Estimates for ideal, clean interfaces

Calculations on Cu₃Sn(100) [Pmmn]/NbSb₂(20-1) [C2/m] with surrogate r2SCAN+rVV10 yield an ideal work of separation (W_sep) of 1.64 J m-2.